Approximate values from a learned model for known or invented materials (not simulated directly):

We ran ML-r2SCAN meta-GGA on a neutral N-site vacancy in orthorhombic AlSi4C4N (Cmc2_1) (N-rich) and found that its ΔEf is 5.61 eV.

We ran ML-r2SCAN+U on a neutral V vacancy in CrTiVO6 (P42nm) (V-rich) and found that its ΔEf is 9.98 eV.